# Neural-network predictions for materials that may not exist

ML-RPBE predicts that the (01-12) facet of rhombohedral manganese tin oxide MnSnO2 (space group R-3m, No. 166) has a Cl adsorption energy (RPBE) of -0.78 eV.
ML-r2SCAN gives the (001) facet of tetragonal intermetallic Li4CaGa2 (space group P4_2/mnm, No. 136) a r²SCAN adsorption energy of H of -0.55 eV.
ML-RPBE gives the (10-12) facet of trigonal intermetallic TiIr3Zn2 (space group P-3m1, No. 164) an O adsorption energy (RPBE) of -0.47 eV.
ML-RPBE predicts that the (112) facet of orthorhombic intermetallic Ag2Cu (space group Pnma, No. 62) has an OH adsorption energy using the revised PBE functional of Hammer, Hansen and Nørskov of 0.42 eV.
an ML model of the study of adsorption in HSE06+D4 (starting from r2SCAN's structures) gives the (101) facet of orthorhombic molybdenum arsenide MoAs (space group Pnma, No. 62) an OH adsorption energy (HSE06+D4) of -0.94 eV.
ML-RPBE gives the (101) surface of Sr2Cu3Ni5 (space group Ibam) an OH adsorption energy using the revised PBE functional of Hammer, Hansen and Nørskov of -0.97 eV.
an ML model of the study of adsorption in HSE06+D4 (starting from r2SCAN's structures) gives the (10-10) facet of hexagonal intermetallic YIr3 (space group P6_3/mmc, No. 194) a H* adsorption energy ΔE_ads (hybrid DFT, HSE06+D4) of -1.04 eV.
an ML model of the study of adsorption in HSE06+D4 (starting from r2SCAN's structures) gives the (001) facet of monoclinic intermetallic Y3Zn4Sn2 (space group C2/m, No. 12) a H* adsorption energy ΔE_ads (hybrid DFT, HSE06+D4) of -0.76 eV.
an ML model of the study of adsorption in HSE06 (starting from r2SCAN's structures) predicts that the (11-24) facet of hexagonal FeGeTe8 (space group P-6m2, No. 187) has a HSE06 adsorption energy of H of 0.16 eV.
ML-r2SCAN predicts that the (101) facet of cubic SiPtP (space group F-43m, No. 216) has a *CO adsorption energy ΔE from r2SCAN of -0.72 eV.
an ML model of the study of adsorption in HSE06+D4 (starting from r2SCAN's structures) predicts that the (11-1) surface of La3RhS6 (space group C2/c) has a H* adsorption energy ΔE_ads (hybrid DFT, HSE06+D4) of -0.06 eV.
an ML model of the study of adsorption in HSE06 (starting from r2SCAN's structures) gives the (0001) facet of rhombohedral intermetallic Rh3Cu2 (space group R-3m, No. 166) a HSE06 adsorption energy of CO of -1.25 eV.
an ML model of the study of adsorption in HSE06+D4 (starting from r2SCAN+rVV10's structures) gives the (01-12) surface of Ge2TeS (space group R-3m) an O* adsorption energy ΔE_ads (hybrid DFT, HSE06+D4) of 1.29 eV.
ML-RPBE predicts that the (11-26) facet of rhombohedral intermetallic Zr4Nb3Ni37 (space group R3, No. 146) has a H adsorption energy (RPBE) of -0.70 eV.
ML-RPBE gives the (201) facet of orthorhombic nickel aluminum boride Ni2AlB2 (space group Cmmm, No. 65) a H adsorption energy (RPBE) of -0.21 eV.
an ML model of the study of adsorption in HSE06+D4 (starting from r2SCAN's structures) predicts that the (110) surface of Sr2Ag6P5 (space group I4/mmm) has an O* adsorption energy ΔE_ads (hybrid DFT, HSE06+D4) of 0.10 eV.